Estimates for ideal, clean interfaces

film of Ti2N(110) [P42/mnm] on TaC(100) [Fm-3m] | ML-r2SCAN+rVV10 | W_sep 3.25 J/m2
film of Zr(0001) [P63/mmc] on SiC(111)A [F-43m] | ML-r2SCAN+rVV10 (remark: this method failed a lab check: work of separation) | W_sep 5.26 J/m2
film of Ir3Si4(100) [Pnma] on BaO2(001) [I4/mmm] | ML-r2SCAN+rVV10 (remark: this method failed a lab check: work of separation) | W_sep 2.59 J/m2
film of Fe2B(001) [I4/mcm] on OsP2(010) [Pnnm] | ML-r2SCAN+rVV10 (remark: this method failed a lab check: work of separation) | W_sep 3.69 J/m2
film of W2C(010) [Pbcn] on ErMg(110) [Pm-3m] | ML-r2SCAN+rVV10 | W_sep 3.92 J/m2
Pb(111) on Sr2TiO4(001) (K2NiF4 structure) | ML-r2SCAN+rVV10 (remark: this method failed a lab check: a work of adhesion's change between two substrates) | W_sep 0.54 J/m2
Pmmn TaNi3(010) on Pm-3m NiAl(110) | ML-r2SCAN+rVV10 | W_sep 4.09 J/m2
I4/mmm Ba2ZnN2(001) on R-3m Cs2O(0001) | ML-r2SCAN+rVV10 | W_sep 0.24 J/m2